Machine-learning estimates for known or invented materials:

Task: estimate the ML-r2SCAN result for MgZr2N3 (Immm).
Answer: plasmonic figure of merit −ε′/ε″ at 633 nm 0.2

Q: What does ML-r2SCAN give for TiYAs₄ (I4₁/amd)?
A: The plasmonic figure of merit −ε′/ε″ at 633 nm is 0.0.

Q: What does ML-r2SCAN give for Ti₂MgRh (P4/mmm)?
A: The plasmonic figure of merit −ε′/ε″ at 633 nm is 0.1.

Task: estimate the ML-r2SCAN result for TmCaGa (P-62m).
Answer: plasmonic figure of merit −ε′/ε″ at 633 nm 0.2

Task: estimate the ML-r2SCAN result for BaZnTl₄ (Cmcm).
Answer: plasmonic figure of merit −ε′/ε″ at 633 nm 1.0

Q: What does ML-r2SCAN give for Ir₈Pd₃Al₄ (Fm-3m)?
A: The plasmonic figure of merit −ε′/ε″ at 633 nm is 0.3.

Q: What does ML-r2SCAN give for CrK8 (I4/mmm)?
A: The plasmonic figure of merit −ε′/ε″ at 633 nm is 3.6.

Q: What does ML-r2SCAN give for ScPd8Y2 (C2/m)?
A: The plasmonic figure of merit −ε′/ε″ at 633 nm is 0.0.

Task: estimate the ML-r²SCAN+rVV10 result for Ti2Sb18PdO3 (R-3).
Answer: plasmonic figure of merit −ε′/ε″ at 633 nm 0.0

Task: estimate the ML-r2SCAN result for V2W3 (I4/mmm).
Answer: plasmonic figure of merit −ε′/ε″ at 633 nm 0.1

Task: estimate the ML-r2SCAN result for Pt₃Be₂Zn₄ (P4/nmm).
Answer: plasmonic figure of merit −ε′/ε″ at 633 nm 0.6

Q: What does ML-r2SCAN give for NiCu2Au5 (Pbam)?
A: The plasmonic figure of merit −ε′/ε″ at 633 nm is 0.8.

Task: estimate the ML-r2SCAN result for Zr8MoSn2 (Immm).
Answer: plasmonic figure of merit −ε′/ε″ at 633 nm 0.0

Q: What does ML-r2SCAN give for MgFe₃Zn (C2/m)?
A: The plasmonic figure of merit −ε′/ε″ at 633 nm is 0.3.

Task: estimate the ML-r2SCAN result for AlV₇CuNi₃₆ (P2/m).
Answer: plasmonic figure of merit −ε′/ε″ at 633 nm 0.3

Task: estimate the ML-r2SCAN result for Mg3Ga3Co8 (Immm).
Answer: plasmonic figure of merit −ε′/ε″ at 633 nm 0.3

Task: estimate the ML-r²SCAN+rVV10 result for Ca2RhPd3Bi4 (P-4m2).
Answer: plasmonic figure of merit −ε′/ε″ at 633 nm 0.5

Q: What does ML-r2SCAN give for Ni₂NbSn (P6₃/mmc)?
A: The plasmonic figure of merit −ε′/ε″ at 633 nm is 0.0.

Q: What does ML-r2SCAN give for Mg₁₂Ni₅Pd₅Pt₂ (P4₂/mnm)?
A: The plasmonic figure of merit −ε′/ε″ at 633 nm is 0.6.

Q: What does ML-r2SCAN give for Mg₂ScSbRh₂ (P-6m2)?
A: The plasmonic figure of merit −ε′/ε″ at 633 nm is 0.0.

Q: What does ML-r2SCAN give for ScCo₂RhIr (P4/mmm)?
A: The plasmonic figure of merit −ε′/ε″ at 633 nm is 0.1.

Task: estimate the ML-r2SCAN result for Rh₉Sn₂In (P4/mmm).
Answer: plasmonic figure of merit −ε′/ε″ at 633 nm 0.4

Q: What does ML-r²SCAN+rVV10 give for Sn₄BiSe₂S (P2/m)?
A: The plasmonic figure of merit −ε′/ε″ at 633 nm is 0.2.

Task: estimate the ML-r2SCAN result for Ga8ZnSi2 (Immm).
Answer: plasmonic figure of merit −ε′/ε″ at 633 nm 1.3